Surrogate-model predictions

ML-predicted HSE06 run on wurtzite AlN in P63mc, Mn on the Al site next to Na at an Al site (remark: shallow levels aren't counted) finished: +1/0 thermodynamic level below the CBM = 4.83 eV
estimated HSE06 run on polar orthorhombic HfO2, Al on the Hf sublattice with a single Hf vacancy as its nearest neighbour (remark: shallow levels aren't counted) finished: transition level below conduction band (-1/-2) = 4.13 eV